Approximate values: calculated results with some random noise added.

The predicted Eb (Ge_Al′′ + Zr_Al′ -> (Ge_Al–Zr_Al)′′′, positive if bound) for a Ge–Zr defect pair (Ge_Al–Zr_Al) in alpha-Al₂O₃ (remark: some electrons of Ge_Al–Zr_Al(-3) may be the host's own), using approximate DFT-r2SCAN, is about 1.34 eV.
Entry for a Ga–Y defect pair (Ga_Hf–Y_Hf) in monoclinic ordered Hf₀.₅Zr₀.₅O₂ (Pc, chemically ordered alloy) (remark: some electrons of Ga_Hf–Y_Hf(-4) may be the host's own; the host may rearrange around Ga_Hf–Y_Hf(-4); some electrons of Ga_Hf(-3) may be the host's own; the host may rearrange around Ga_Hf(-3)): approximate DFT-r2SCAN Eb (Ga_Hf′′′ + Y_Hf′ -> (Ga_Hf–Y_Hf)′′′′, positive if bound) = about -0.6 eV.
Modelling F on O's site next to F on O's site in alpha-quartz SiO2 (P3221) with approximate PBE0, one finds that the Eb (F_O′ + F_O• -> (F_O–F_O)×, positive if bound) is about 3.3 eV.
For C on Ga's site next to S on N's site in wurtzite GaN (P63mc), approximate DFT-HSE06 gives the Eb (EF = Ev + Eg/2, positive if bound) as about 0.38 eV.
The predicted Eb (F_O• + Vac_Zr× -> (F_O–Vac_Zr)•, positive if bound) for F on O's site next to a vacancy of Zr in ZrSiO4 (I41/amd) (remark: the host may rearrange around F_O–v_Zr(+1); the host may rearrange around v_Zr(0)), using approximate DFT-HSE06, is 1.22 eV.
Within the approximate DFT-HSE06 approximation, the Eb (n-type limit, EF = Ec, positive if bound) for a N–vacancy defect pair (N_O–Vac_O) in cubic Sc₂O₃ (Ia3̄) takes the value -0.33 eV.
The approximate DFT-r2SCAN functional places the Eb (N_O••• + Sr_Hf× -> (N_O–Sr_Hf)•••, positive if bound) for a N–Sr defect pair (N_O–Sr_Hf) in o-HfO₂ (Pca2₁) (remark: the host may rearrange around N_O–Sr_Hf(+3)) at about 1.82 eV.
Modelling a Ge–Hf defect pair (Ge_In–Hf_In) in bixbyite In₂O₃ with approximate DFT-HSE06, one finds that the Eb (n-type limit, EF = Ec, positive if bound) is 0.1 eV.
In the approximate DFT-HSE06 description of N on Si's site next to Zn on Si's site in diamond cubic Si (Fd-3m), the Eb (N_Si× + Zn_Si′ -> (N_Si–Zn_Si)′, positive if bound) is 1.85 eV.
The Eb (Ti_Hf′′ + Vac_O× -> (Ti_Hf–Vac_O)′′, positive if bound) obtained with approximate DFT-r2SCAN for Ti on Hf's site next to a vacancy of O in HfO2 (Pca21) is about -0.06 eV.
Entry for Ge on In's site next to N on O's site in bixbyite In2O3 (Ia-3) (remark: the host may rearrange around Ge_In–N_O(+5); Ge_In–N_O(+5) may not be converged): approximate DFT-r2SCAN Eb (Ge_In• + N_O•••• -> (Ge_In–N_O)•••••, positive if bound) = about -1.02 eV.
The Eb (Ge_Zr′′ + Ta_Zr• -> (Ge_Zr–Ta_Zr)′, positive if bound) that approximate DFT-HSE06 assigns to a Ge–Ta defect pair (Ge_Zr–Ta_Zr) in baddeleyite (ZrO₂) is about 0.55 eV.
The value we adopt for the approximate DFT-r2SCAN Eb (B_Ga× + Fe_Ga× -> (B_Ga–Fe_Ga)×, positive if bound) of B on Ga's site next to Fe on Ga's site in wurtzite GaN (P63mc) is 0.41 eV.
Estimated Eb (Hf_In• + Mg_Zn× -> (Hf_In–Mg_Zn)•, positive if bound) for Hf on In's site next to Mg on Zn's site in InGaZnO4 (P2/m, an ordered alloy) (approximate DFT-r2SCAN): 0.04 eV.
